{"formula": "Yb6Ga5Fe4Rh6", "sg": "P2/c, #13", "xc": "ML-r2SCAN", "elastic constant C33 [GPa]": 169}
{"formula": "MgNiAs2", "sg": "Cmcm, #63", "xc": "ML-r2SCAN", "elastic constant C33 [GPa]": 147}